# Machine-learning estimates for materials that may not exist (not calculations)

[ML-r2SCAN with HSE06 band edges] triclinic La4Y7Nb3V8O44 [P-1, #2], W_Nb, under the most favorable growth conditions for the defect (remark: further charges may be stable): formation energy with the Fermi level at midgap = -1.12 eV
[ML-r2SCAN+rVV10 with HSE06 band edges] BaMg5Bi4 [P-3m1], Dy on Mg's site, in the growth that favours it most (remark: further charges may be stable): formation energy with the Fermi level at midgap = 0.35 eV
[an ML model of the study of a defect (r2SCAN+rVV10, against HSE06's band edges)] trigonal Ge2As2Se5 [P-3m1, #164], Al_i (remark: further charges may be stable): defect formation energy (DFE) with EF at the center of the band gap, under defect-favoring growth conditions = 1.39 eV
[ML-r2SCAN+rVV10 with HSE06 band edges] hexagonal WS2 [P63/mmc, #194], P_S, under the most favorable growth conditions for the defect (remark: further charges may be stable): formation energy with the Fermi level at midgap = 0.45 eV
[ML-r2SCAN with HSE06 band edges] tetragonal Cd5OSe4 [I-4m2, #119], Se_Cd, under the most favorable growth conditions for the defect (remark: further charges may be stable): formation energy with the Fermi level at midgap = 1.87 eV
[ML-r2SCAN+rVV10 with HSE06 band edges] Sn2S3 [Pnma], F on S's site, in the growth that favours it most (remark: further charges may be stable): formation energy with the Fermi level at midgap = 0.64 eV
[ML-r2SCAN with HSE06 band edges] brownmillerite Sr2ScFeO5, Fe_Sc, under the most favorable growth conditions for the defect (remark: further charges may be stable): formation energy with the Fermi level at midgap = 0.09 eV
[ML-r2SCAN+rVV10 with HSE06 band edges] orthorhombic ScAsS3 [Pnma, #62], Zr_Sc, under the most favorable growth conditions for the defect (remark: further charges may be stable): formation energy with the Fermi level at midgap = -0.02 eV